Learned estimates of DFT results (not calculations)

LiRhO$_{2}$ (R$\bar{3}$m) | ML-r2SCAN | high-frequency dielectric constant: 6.5
Ag$_{3}$CuI$_{4}$ (P$\bar{4}$3m) | ML-r2SCAN | r2SCAN high-frequency relative permittivity: 5.0
KAgClF (Pnma) | ML-r2SCAN | high-frequency dielectric constant: 2.9
Hg$_{3}$ZnS$_{4}$ (P2$_{1}$2$_{1}$2$_{1}$) | ML-r2SCAN | high-frequency dielectric constant: 8
AgSbSe$_{2}$ (R$\bar{3}$m) | ML-r2SCAN | r2SCAN high-frequency relative permittivity: 25
RbSbF$_{4}$ (R3) | ML-r2SCAN | high-frequency dielectric constant: 2.3
HoGa31O48 (P1) | ML-r2SCAN | r2SCAN high-frequency relative permittivity: 4.0
CaCdTi2O6 (No. 6) | ML-r2SCAN | high-frequency dielectric constant: 5.8
K$_{3}$AsS$_{4}$ (Pnma) | ML-HSE06 | high-frequency dielectric constant: 3.5
Be$_{2}$ZnHgTe$_{4}$ (P3) | ML-r2SCAN and r2SCAN+rVV10 | high-frequency dielectric constant: 8
ZnBi$_{4}$(NH$_{3}$)$_{6}$S$_{7}$ (P$\bar{1}$) | ML-r2SCAN | r2SCAN high-frequency relative permittivity: 5.3
Hf$_{2}$AlGaF$_{14}$ (P$\bar{3}$) | ML-r2SCAN+rVV10 and HSE06 | high-frequency dielectric constant: 2.1
NaGdI$_{4}$ (P2/c) | ML-r2SCAN | high-frequency dielectric constant: 3.8
CaSn$_{2}$O$_{5}$ (P$\bar{1}$) | ML-HSE06 | high-frequency dielectric constant: 3.6
DyTaO4 (P2/c) | ML-HSE06 | high-frequency dielectric constant: 4.1
Ti$_{6}$Si$_{7}$O$_{26}$ (P2$_{1}$/c) | ML-HSE06, on the structure from r2SCAN | high-frequency dielectric constant (HSE06): 3.5
Mg$_{2}$HfSnO$_{6}$ (R3) | ML-HSE06 | high-frequency dielectric constant: 3.6
BaAs$_{2}$F$_{12}$ (P$\bar{1}$) | ML-r2SCAN and r2SCAN+rVV10 | high-frequency dielectric constant: 2.1
orthorhombic La$_{2}$TiO$_{5}$ | ML-HSE06, on the structure from r2SCAN | high-frequency dielectric constant (HSE06): 4.0
Ca$_{6}$FeN$_{5}$ (P6$_{3}$/mcm) | ML-HSE06 | high-frequency dielectric constant: 5.1
HgAl$_{2}$Te$_{4}$ (I$\bar{4}$) | ML-HSE06 | high-frequency dielectric constant: 7.9
SbB$_{15}$Se$_{16}$ (Cm) | ML-r2SCAN and r2SCAN+rVV10 | high-frequency dielectric constant: 7.9
TiTe$_{5}$ (Cm) | ML-r2SCAN and r2SCAN+rVV10 | high-frequency dielectric constant: 28
YBiF$_{6}$ (Fm$\bar{3}$m) | ML-r2SCAN | r2SCAN high-frequency relative permittivity: 2.1
Cs$_{2}$LiTaO$_{4}$ (Cmc2$_{1}$) | ML-HSE06 | high-frequency dielectric constant: 2.7
Zn$_{3}$Ga$_{14}$Te$_{2}$Se$_{15}$ (Cmcm) | ML-r2SCAN and PBEsol+U | high-frequency dielectric constant: 7.7
Ba$_{3}$WN$_{4}$ (Pbca) | ML-r2SCAN | high-frequency dielectric constant: 5.2
CaSb$_{2}$O$_{6}$ (Pmn2$_{1}$) | ML-HSE06 | high-frequency dielectric constant: 3.6
Li$_{2}$YAsO (P4/mmm) | ML-HSE06 | high-frequency dielectric constant: 9
Zr$_{3}$MoN$_{6}$ (Ia$\bar{3}$) | ML-r2SCAN | r2SCAN high-frequency relative permittivity: 12
SrTa$_{2}$In$_{4}$B$_{2}$O$_{15}$ (I4$_{1}$/a) | ML-r2SCAN | high-frequency dielectric constant: 4.4
Rb$_{3}$LiP$_{2}$O$_{7}$ (C222$_{1}$) | ML-r2SCAN | high-frequency dielectric constant: 2.4